{"compound": "Sn3ZrTi2O9", "space_group": "Cm", "method": "ML-r²SCAN", "static dielectric constant κ": 51.5}
{"compound": "tetragonal AsMnOY", "space_group": "P4/nmm", "method": "ML-r²SCAN and HSE06", "static dielectric constant κ": 19.1}
{"compound": "orthorhombic O₅SbTa", "space_group": "P2₁2₁2₁", "method": "ML-HSE06", "static dielectric constant κ": 14.8}
{"compound": "CaGeSeO6", "space_group": "P-6c2", "method": "ML-r²SCAN", "static dielectric constant κ": 9.2}